# Neural-network predictions for known or invented materials

Formula, Functional, Remark, Result
LaPd5 contact on ZnO(0001), ML-r²SCAN, -, interface energy -0.66 J/m²
amorphous Si70Al21Fe9 oxide, ML-r2SCAN with HSE06's shift, a learned potential made the glass; this method failed a lab check, estimated Tauc gap 5.07 eV